TiTaRu2 in Fm-3m, (211) surface by ML-r2SCAN+rVV10 -> work function 4.0 eV